Surrogate-model predictions

## monoclinic zirconia (space group P21/c), Ni-La pair (Ni_i–La_Zr)
estimated hybrid DFT (HSE06) results
remark: shallow levels aren't counted
(0/+) donor level below the conduction band: 2.82 eV

## HZO (HfZrO4) (space group Pc), F-Mg pair (F_i–Mg_Hf), ordered alloy phase
surrogate hybrid DFT (HSE06) results
remark: shallow levels aren't counted
(3-/-) transition level above the valence band: 1.81 eV